Neural-network predictions for possibly hypothetical materials:

ML-r2SCAN+rVV10 run on rhombohedral SrAu2SnS4 (01-12) surface (space group R-3m) finished: ionization energy = 5.76 eV
ML-HSE06 run on tetragonal Pd6ScAs (space group P4/mmm) finished: estimated electronic band gap = 0.00 eV